# Learned estimates of DFT results for materials that may not exist (not calculations)

When Ta5AsPt2 (space group P3) is calculated with ML-DFT-r2SCAN, the energy of the lowest-lying plasmon is 20.3 eV.